Estimates for ideal, clean interfaces

Q: What does estimated r²SCAN+rVV10 give for a Ni3Sn4(001) (C2/m)/Cu2CdSiTe4(001) (I-42m) junction (remark: this method failed a lab check: work of separation)?
A: The separation work is 0.93 J/m2.

Task: estimate the estimated r²SCAN+rVV10 result for a Sc2Te3(001) (Fddd)/LaLuO3(001) (Pnma) junction.
Answer: separation work 1.55 J/m2

Q: What does estimated r²SCAN+rVV10 give for TiAl(101) on PdCoO2(01−12) (delafossite structure) (remark: this method has passed no lab check, and failed one on pairs that react)?
A: The ideal work of separation (W_sep) is 3.55 J/m2.

Q: What does estimated r²SCAN+rVV10 give for a Ce(111)/YVO4(110) stack (remark: this method failed a lab check: a work of adhesion's change between two substrates)?
A: The ideal work of separation (W_sep) is 1.92 J/m2.

Task: estimate the estimated r²SCAN+rVV10 result for P-3m1 PtSe2(0001) on Fd-3m Si(100) (remark: this method failed a lab check: work of separation).
Answer: separation work 1.03 J/m2

Task: estimate the estimated r²SCAN+rVV10 result for Pm-3m Cu3Au(110) on F-43m ZnTe(110) (remark: this method failed a lab check: work of separation).
Answer: separation work 1.17 J/m2

Task: estimate the estimated r²SCAN+rVV10 result for a Mo2C(101) (Pbcn)/Ti5Si4(100) (P41212) junction.
Answer: separation work 4.53 J/m2

Q: What does estimated r²SCAN+rVV10 give for a VN(100) (Fm-3m)/IrP3(100) (Im-3) junction (remark: this method failed a lab check: work of separation)?
A: The separation work is 1.25 J/m2.

Q: What does estimated r²SCAN+rVV10 give for a NbAs2(001) (C2/m)/MnSb(10-10) (P63/mmc) junction?
A: The separation work is 1.89 J/m2.

Task: estimate the estimated r²SCAN+rVV10 result for Fm-3m SrF2(110) on P-43m Cu3NbSe4(110).
Answer: separation work 0.52 J/m2

Q: What does estimated r²SCAN+rVV10 give for an AlSb(110) (F-43m)/KLaO2(10-14) (R-3m) junction?
A: The separation work is 0.77 J/m2.

Task: estimate the estimated r²SCAN+rVV10 result for a K(110)/ZnF2(100) stack (remark: this method has passed no lab check, and failed one on pairs that react).
Answer: ideal work of separation (W_sep) 0.8 J/m2

Task: estimate the estimated r²SCAN+rVV10 result for P63/mmc Zn(0001) on P-6m2 GaSe(0001) (remark: this method failed a lab check: work of separation).
Answer: separation work 0.4 J/m2

Task: estimate the estimated r²SCAN+rVV10 result for a Pd(111) (Fm-3m)/Ir(111) (Fm-3m) junction.
Answer: separation work 4.8 J/m2

Task: estimate the estimated r²SCAN+rVV10 result for Pm-3m HoHg(110) on P213 CoSi(110).
Answer: separation work 2.7 J/m2

Q: What does estimated r²SCAN+rVV10 give for an YH2(111) (Fm-3m)/Bi3Se4(0001) (R-3m) junction?
A: The separation work is 1.93 J/m2.

Q: What does estimated r²SCAN+rVV10 give for a BeO2H2(101) (P212121)/KBiS2(10-14) (R-3m) junction?
A: The separation work is 0.44 J/m2.

Q: What does estimated r²SCAN+rVV10 give for P-62m Pt2Ge(10-10) on P6222 NbSi2(10-10)?
A: The separation work is 3.79 J/m2.

Q: What does estimated r²SCAN+rVV10 give for a TiAl(101) (P4/mmm)/BaMg2Sb2(0001) (P-3m1) junction (remark: this method failed a lab check: work of separation)?
A: The separation work is 1.41 J/m2.

Q: What does estimated r²SCAN+rVV10 give for a NbPd3(101) (I4/mmm)/YZn(111) (Pm-3m) junction?
A: The separation work is 3.69 J/m2.

Task: estimate the estimated r²SCAN+rVV10 result for Pm-3n Mo3Si(111) on Fm-3m Pt(111).
Answer: separation work 4.93 J/m2

Q: What does estimated r²SCAN+rVV10 give for a Ru(0001)/CaSnO3(001) stack (remark: this method failed a lab check: a work of adhesion's change between two substrates)?
A: The ideal work of separation (W_sep) is 2.29 J/m2.

Task: estimate the estimated r²SCAN+rVV10 result for a NbN(10-11) (P-6m2)/SrZnO2(001) (Pnma) junction (remark: this method failed a lab check: work of separation).
Answer: separation work 2.58 J/m2

Q: What does estimated r²SCAN+rVV10 give for P42/mnm SnO2(110) on Pmn21 Ag3PS4(100)?
A: The separation work is 0.85 J/m2.

Q: What does estimated r²SCAN+rVV10 give for P213 RhSi(100) on Fm-3m YSb(100)?
A: The separation work is 1.57 J/m2.

Task: estimate the estimated r²SCAN+rVV10 result for Fm-3m Ag(110) on Im-3m Ir3Ge7(110).
Answer: separation work 1.86 J/m2

Task: estimate the estimated r²SCAN+rVV10 result for P-31m Ta2N(10-10) on Fd-3m MgCu2(110).
Answer: separation work 3.36 J/m2

Task: estimate the estimated r²SCAN+rVV10 result for a BeAl2O4(100) (Pnma)/TiO2(101) (P42/mnm) junction.
Answer: separation work 2.05 J/m2

Q: What does estimated r²SCAN+rVV10 give for Pm-3n Nb3Sn(110) on Pm-3m TiRu(110)?
A: The separation work is 4.76 J/m2.

Q: What does estimated r²SCAN+rVV10 give for a Na(100) (Im-3m)/CdS(100) (F-43m) junction (remark: this method failed a lab check: work of separation)?
A: The separation work is 1.64 J/m2.

Task: estimate the estimated r²SCAN+rVV10 result for a MoS2(0001) (R3m)/InP(111)A (F-43m) junction.
Answer: separation work 0.32 J/m2

Task: estimate the estimated r²SCAN+rVV10 result for a Ni(001)/Al-ended Ti2AlC(0001) stack (remark: this method has passed no lab check, and failed one on pairs that react).
Answer: ideal work of separation (W_sep) 4.68 J/m2